Machine-learning estimates, not calculations

film of osmium(0001) on scheelite-type hafnium germanate (001)
functional: estimated r2SCAN+rVV10
remark: this method failed a lab check: a work of adhesion's change between two substrates
work of separation: 1.7 J m-2